Values estimated by a neural network for real and hypothetical materials (not first-principles results):

According to ML-r2SCAN meta-GGA, Ba3Sr3Be9Al16Sn4O37 (I-4) has a modulus of rigidity (G) of 59 GPa.
At the ML-r²SCAN+rVV10 level, Li3Y5S8 (R-3m) shows a modulus of rigidity (G) of 45.9 GPa.
According to ML-r2SCAN meta-GGA, Th5SiSe5 (C2/m) has a modulus of rigidity (G) of 35.9 GPa.
According to ML-r2SCAN meta-GGA, Hf6Ti2C5N5 (R3, #146) has a modulus of rigidity (G) of 164 GPa.
At the ML-r2SCAN meta-GGA level, Eu3YZr4Cu4O2 (I-4m2, #119) shows a modulus of rigidity (G) of 39.9 GPa.
According to ML-r2SCAN meta-GGA, CaCdN2 (I4/mmm, #139) has a modulus of rigidity (G) of 53 GPa.
According to ML-r2SCAN meta-GGA, AcIn12La11O36 (P1) has a modulus of rigidity (G) of 61 GPa.
At the ML-r2SCAN meta-GGA level, Sr2Ca2Ag2O (Cm) shows a modulus of rigidity (G) of 16.4 GPa.
According to ML-r2SCAN meta-GGA, Ba2Sr3Au2S8 (R3, #146) has a modulus of rigidity (G) of 19.6 GPa.
According to ML-r2SCAN meta-GGA, Hf2ZrO3N2 (Cmcm, #63) has a modulus of rigidity (G) of 79 GPa.
According to ML-r2SCAN meta-GGA, Zr3YZn4 (Amm2, #38) has a modulus of rigidity (G) of 42.2 GPa.
According to ML-r2SCAN meta-GGA, AgDyTiS4 (Imma, #74) has a modulus of rigidity (G) of 24.1 GPa.
According to ML-r2SCAN meta-GGA, ZrAu3 (I4/mmm, #139) has a modulus of rigidity (G) of 43.5 GPa.
At the ML-r2SCAN meta-GGA level, NaPb2ScO6 (R3) shows a modulus of rigidity (G) of 51 GPa.
At the ML-r²SCAN+U level, Ba4MoRu2SO12 (P-1, #2) shows a modulus of rigidity (G) of 37.2 GPa.
According to ML-r²SCAN+rVV10, TlRbSn2Br6 (Pmn21, #31) has a modulus of rigidity (G) of 6.5 GPa.
At the ML-r2SCAN meta-GGA level, Mo3RhB3 (Cmcm, #63) shows a modulus of rigidity (G) of 175 GPa.
According to ML-r2SCAN meta-GGA, TaAlFe6Co3Ir2 (R3m) has a modulus of rigidity (G) of 91 GPa.
According to ML-r2SCAN meta-GGA, CeNiCuGe2 (P4/nmm, #129) has a modulus of rigidity (G) of 61 GPa.
At the ML-r²SCAN+rVV10 level, Nb2Ag2Te9W (P1) shows a modulus of rigidity (G) of 17.1 GPa.
At the ML-r2SCAN meta-GGA level, Y4Sb2PS (P2/m, #10) shows a modulus of rigidity (G) of 50 GPa.
According to ML-r2SCAN meta-GGA, Y2Zr11C12 (R-3m) has a modulus of rigidity (G) of 153 GPa.
According to ML-r2SCAN meta-GGA, HfNb6In6 (P6/mmm) has a modulus of rigidity (G) of 68 GPa.
At the ML-r²SCAN+U level, HgNiRhFe4 (R3m) shows a modulus of rigidity (G) of 46.8 GPa.
According to ML-r2SCAN meta-GGA, Sm3Ga10Se3 (P4/mmm, #123) has a modulus of rigidity (G) of 33.2 GPa.
At the ML-r²SCAN+U+rVV10 level, Ca2CoF6 (I4/mmm, #139) shows a modulus of rigidity (G) of 41.6 GPa.
At the ML-r2SCAN meta-GGA level, Ti7B8N3 (P-3m1, #164) shows a modulus of rigidity (G) of 236 GPa.
At the ML-r²SCAN+U level, Zr3NbV2S9 (P2, #3) shows a modulus of rigidity (G) of 50 GPa.
According to ML-r2SCAN meta-GGA, Ba3Sr6Sn3WSeS13 (Cm, #8) has a modulus of rigidity (G) of 24.0 GPa.
At the ML-r²SCAN+rVV10 level, Ag3SnTe4 (I-42m, #121) shows a modulus of rigidity (G) of 8.6 GPa.
According to ML-r2SCAN meta-GGA, Y6Ge3Se2S (C2/m, #12) has a modulus of rigidity (G) of 48.3 GPa.
At the ML-r2SCAN meta-GGA level, CaCuIn2 (Cmcm) shows a modulus of rigidity (G) of 35.2 GPa.